Values estimated by a neural network for real and hypothetical materials:

We ran ML-r²SCAN+rVV10 on orthorhombic InAgTeS (Pnnm, #58) (temperature: 300 K) and found that its κ<sub>L</sub> (isotopically pure) is 0.73 W/m-K.
When monoclinic CrTe<sub>3</sub>O<sub>12</sub> (P2<sub>1</sub>, #4) (temperature: 300 K) is calculated with ML-r²SCAN+rVV10, the κ<sub>L</sub> (isotopically pure) is 11.2 W/m-K.
When orthorhombic PaLiGeS<sub>4</sub> (Imma, #74) (temperature: 300) is calculated with ML-DFT-r2SCAN, the κ<sub>L</sub> (avg., isotopically pure, 300 K, r2SCAN-BTE) is 1.63 W/m-K.
We ran ML-DFT-r2SCAN on rhombohedral ZnTbPO (R-3m, #166) (temperature: 300 K) and found that its κ<sub>L</sub> (isotopically pure) is 8.7 W/m-K.
When Al2BiAs (R3m, no. 160) (temperature: 300) is calculated with ML-r²SCAN+rVV10, the κ<sub>L</sub> (avg., isotopically pure, 300 K, r2SCAN-BTE) is 25.1 W/m-K.
We ran ML-r²SCAN+U on rhombohedral MnSrF<sub>6</sub> (R-3m, #166) (temperature: 300 K) and found that its κ<sub>L</sub> (isotopically pure) is 1.53 W/m-K.
We ran ML-DFT-r2SCAN on Cs2In2As3 (C2/m) and found that its κ<sub>L</sub> (avg., isotopically pure, 300 K, r2SCAN-BTE) is 0.96 W/m-K.
We ran ML-r²SCAN+rVV10 on orthorhombic Bi<sub>2</sub>Sn<sub>10</sub>Al<sub>4</sub>P<sub>24</sub>S<sub>19</sub> (Cmcm, #63) and found that its κ<sub>L</sub> (avg., isotopically pure, 300 K, r2SCAN-BTE) is 1.38 W/m-K.